Surrogate-model predictions

Formula & Method & Remark & Work of separation [J/m²] \\
\hline
W(110) [Im-3m]/IrAs$_{3}$(110) [Im-3] & ML-r2SCAN+rVV10 & this method failed a lab check: work of separation & 3.29 \\
PbSe(100) [Fm-3m]/RbMnF$_{3}$(100) [Pm-3m] & ML-r2SCAN+rVV10 & - & 0.75 \\
TiB(210) [Pnma]/Te$_{2}$SO$_{7}$(010) [Pmn2$_{1}$] & ML-r2SCAN+rVV10 & this method failed a lab check: work of separation & 0.91 \\
P63/mmc AuSn(10-10) on I-42d CuGaSe2(101) & ML-r2SCAN+rVV10 & this method failed a lab check: work of separation & 0.77 \\